Learned estimates of DFT results for possibly hypothetical materials (not simulated directly):

crystal & symmetry & method & static dielectric constant \\
\hline
SrHf4P6O24 & R-3 & ML-r2SCAN & 10.5 \\
NbLa2O4 & Pnma & ML-r2SCAN and HSE06 & 21.5 \\
AlSr3As3 & Cmce & ML-r2SCAN and r2SCAN+rVV10 & 15.7 \\
Fe2Ca2OS2F2 & I4/mmm & ML-r2SCAN and HSE06 & 17.1 \\
BiY3OF10 & Pm & ML-r2SCAN & 13.2 \\
Tm2SrS4 & Pnma & ML-r2SCAN & 14.7 \\
Cs8Ti2SiSnAs8 & C2/c & ML-r2SCAN & 11.5 \\
Pb4RaO5 & P4/n & ML-HSEsol & 13.4 \\
La2Be2O5 & C2/c & ML-r2SCANh & 31.5 \\
VMgRbO4 & F-43m & ML-r2SCAN & 6.20 \\
Pb2PdV2O8 & C2/m & ML-r2SCAN & 20.0 \\
Zn3O2F2 & P21/c & ML-r2SCAN and HSE06 & 11.0 \\